Values estimated by a neural network for known or invented materials (not first-principles results).

## monoclinic Rb$_{4}$LiSn$_{8}$SBr$_{19}$ (space group P2)
ML-HSEsol results
estimated band gap: 2.65 eV

## Ru4SeS7 (space group R3)
ML-HSE06 results
estimated band gap: 1.42 eV

## rhombohedral Cs-Ba-Au compound Cs$_{2}$Ba$_{3}$Au$_{18}$ (space group R-3m)
ML-HSE06 results
estimated band gap: 0.00 eV

## Ca2La2O5 (space group P-3)
ML-G0W0 with spin-orbit coupling results
estimated band gap: 5.68 eV

## monoclinic barium orthogermanate (space group P2$_{1}$/m)
ML-HSE06 results
estimated band gap: 5.55 eV

## monoclinic RbLiTlCoF$_{6}$ (space group P2$_{1}$)
ML-HSE06 results
estimated band gap: 3.35 eV

## LiCuMn5Te8 (space group P3m1)
ML-HSE06 results
estimated band gap: 0.00 eV

## orthorhombic calcium manganese nitride CaMnN$_{3}$ (space group Cmcm)
ML-HSE06 results
estimated band gap: 0.00 eV

## tetragonal Fe-Ni-Au compound FeNi$_{14}$Au (space group P4/mmm)
ML-HSE06 results
estimated band gap: 0.00 eV

## Ag3Ru2O8 (space group C2/m)
ML-HSE06 results
estimated band gap: 0.00 eV

## trigonal BaYbIn$_{2}$SnGe$_{3}$ (space group P-3m1)
ML-HSE06 results
estimated band gap: 0.00 eV

## trigonal K$_{2}$ZrMo$_{3}$H$_{2}$S$_{14}$ (space group P-3m1)
an ML model of an optimally tuned hybrid with spin-orbit coupling results
estimated band gap: 2.82 eV

## tetragonal hafnium zirconium niobium oxide HfZr$_{2}$NbO (space group P4/mmm)
ML-HSE06 results
estimated band gap: 0.00 eV

## triclinic Zn$_{20}$H$_{20}$Cl$_{2}$O$_{8}$ (space group P-1)
ML-HSE06 results
estimated band gap: 1.97 eV

## monoclinic SrHg$_{3}$Zn$_{3}$O$_{6}$(OH)Cl (space group C2/m)
ML-G₀W₀@HSE06 with spin-orbit coupling results
estimated band gap: 3.57 eV

## monoclinic TaSb$_{3}$O$_{8}$ (space group Pc)
ML-HSE06 results
estimated band gap: 3.49 eV